ML estimates for real and hypothetical materials (not simulated directly).

| Compound | Symmetry | Functional | Plasma energy [eV] |
|---|---|---|---|
| LaMg₃Ag₄ | R-3m, #166 | ML-DFT-r2SCAN | 4.8 |
| InFe₅Si₃Ge₂B | I4/mcm, #140 | ML-DFT-r2SCAN | 1.7 |
| La₈NP₃Te₄ | R-3m, #166 | ML-r²SCAN+rVV10 | 2.6 |
| ZrCoSn3 | I4mm | ML-DFT-r2SCAN | 3.2 |